Surrogate-model predictions

Q: What does surrogate r2SCAN+rVV10 give for the rhenium trioxide-structured ReO3(110)–Ta(110) interface (remark: this method has passed no lab check, and failed one on pairs that react)?
A: The interfacial work of separation is 3.65 J m⁻².

Task: estimate the surrogate r2SCAN+rVV10 result for the MgB-terminated aluminium diboride-structured MgB2(10−14)–AgMg(110) interface (remark: this method has passed no lab check, and failed one on pairs that react).
Answer: interfacial work of separation 1.94 J m⁻²

Q: What does surrogate r2SCAN+rVV10 give for rhombohedral Y6WO12(11-20) covered by tetragonal NbTe4(111) (remark: this method failed a lab check: work of separation)?
A: The interfacial work of separation is 0.78 J m⁻².

Task: estimate the surrogate r2SCAN+rVV10 result for cubic InP(111)B covered by hexagonal Sr(0001) (remark: this method failed a lab check: work of separation).
Answer: interfacial work of separation 2.21 J m⁻²

Q: What does surrogate r2SCAN+rVV10 give for Fm-3m Ag(100) on Fm-3m K2Te(111) (remark: this method failed a lab check: work of separation)?
A: The interfacial work of separation is 0.38 J m⁻².

Q: What does surrogate r2SCAN+rVV10 give for tetragonal W2B(211) covered by hexagonal Ru(0001)?
A: The interfacial work of separation is 5.71 J m⁻².

Q: What does surrogate r2SCAN+rVV10 give for rhombohedral LiPb(01-12) covered by tetragonal Zr3Te(110)?
A: The interfacial work of separation is 2.23 J m⁻².

Q: What does surrogate r2SCAN+rVV10 give for Fm-3m RbBr(100) on R-3m Cs2O(0001)?
A: The interfacial work of separation is 0.19 J m⁻².

Task: estimate the surrogate r2SCAN+rVV10 result for Pm-3m PrCd(111) on P42/nmc Nb4O5(100).
Answer: interfacial work of separation 2.99 J m⁻²

Q: What does surrogate r2SCAN+rVV10 give for P4/mbm Nb3Si2(100) on P4/mcc NbTe4(100)?
A: The interfacial work of separation is 2.19 J m⁻².

Task: estimate the surrogate r2SCAN+rVV10 result for cementite-type Cr3C(001) covered by cubic HfC(100).
Answer: interfacial work of separation 4.03 J m⁻²

Q: What does surrogate r2SCAN+rVV10 give for Fm-3m YP(100) on Amm2 BaTiO3(100) (remark: this method failed a lab check: work of separation)?
A: The interfacial work of separation is 1.99 J m⁻².

Q: What does surrogate r2SCAN+rVV10 give for tetragonal TiSb2(110) covered by orthorhombic Ti3B4(001)?
A: The interfacial work of separation is 2.46 J m⁻².

Q: What does surrogate r2SCAN+rVV10 give for tetragonal AgYTe2(101) covered by cubic PbS(111)?
A: The interfacial work of separation is 0.56 J m⁻².

Q: What does surrogate r2SCAN+rVV10 give for I4/mmm TiAl3(112) on P63/mmc Be(10-10)?
A: The interfacial work of separation is 2.91 J m⁻².

Task: estimate the surrogate r2SCAN+rVV10 result for tetragonal PrSF(001) covered by bcc Cr(110) (remark: this method failed a lab check: work of separation).
Answer: interfacial work of separation 1.84 J m⁻²

Task: estimate the surrogate r2SCAN+rVV10 result for I4/mmm NbPd3(112) on Im-3m Ta(110).
Answer: interfacial work of separation 4.59 J m⁻²

Task: estimate the surrogate r2SCAN+rVV10 result for cubic Cu3NbS4(110) covered by wurtzite-derived Zn2PN3(100).
Answer: interfacial work of separation 0.8 J m⁻²

Task: estimate the surrogate r2SCAN+rVV10 result for cubic BaSnO3(110) covered by monoclinic TiO(201) (remark: this method failed a lab check: work of separation).
Answer: interfacial work of separation 3.32 J m⁻²

Task: estimate the surrogate r2SCAN+rVV10 result for L12 TmIn3(110) covered by MgCu2-type YPt2(110).
Answer: interfacial work of separation 2.97 J m⁻²

Task: estimate the surrogate r2SCAN+rVV10 result for P42/mnm MoO2(100) on Fm-3m Rh(111).
Answer: interfacial work of separation 1.89 J m⁻²

Task: estimate the surrogate r2SCAN+rVV10 result for B3 AlSb(100) covered by L12 ScRh3(100) (remark: this method failed a lab check: work of separation).
Answer: interfacial work of separation 3.94 J m⁻²

Q: What does surrogate r2SCAN+rVV10 give for P42/mnm FeGa3(001) on Fm-3m BaO(100)?
A: The interfacial work of separation is 1.09 J m⁻².

Q: What does surrogate r2SCAN+rVV10 give for tetragonal Pt2Si(112) covered by cubic BaMoO3(100)?
A: The interfacial work of separation is 1.78 J m⁻².

Q: What does surrogate r2SCAN+rVV10 give for Pm-3m YPt3(111) on Pmmn Ag3Sn(100)?
A: The interfacial work of separation is 2.83 J m⁻².

Q: What does surrogate r2SCAN+rVV10 give for cubic BAs(111)B covered by hexagonal TaB2(10-11) (remark: this method failed a lab check: work of separation)?
A: The interfacial work of separation is 1.98 J m⁻².

Task: estimate the surrogate r2SCAN+rVV10 result for orthorhombic Ti6Ge5(110) covered by α-Ti3AlC2(0001).
Answer: interfacial work of separation 4.02 J m⁻²

Task: estimate the surrogate r2SCAN+rVV10 result for cubic K2PdCl6(111) covered by hexagonal SrAg5(0001) (remark: this method failed a lab check: work of separation).
Answer: interfacial work of separation 1.53 J m⁻²

Q: What does surrogate r2SCAN+rVV10 give for trigonal Rb2PtC2(11-20) covered by rhombohedral CaCN2(01-12)?
A: The interfacial work of separation is 0.54 J m⁻².

Task: estimate the surrogate r2SCAN+rVV10 result for H-phase Ti2AlN(0001) covered by body-centered cubic K(110).
Answer: interfacial work of separation 1.04 J m⁻²

Task: estimate the surrogate r2SCAN+rVV10 result for P63/mmc Tm(10-11) on Fm-3m Rb2SnCl6(111) (remark: this method failed a lab check: work of separation).
Answer: interfacial work of separation 2.16 J m⁻²

Task: estimate the surrogate r2SCAN+rVV10 result for tetragonal AgGaSe2(103) covered by hexagonal TaB2(0001) (remark: this method failed a lab check: work of separation).
Answer: interfacial work of separation 2.82 J m⁻²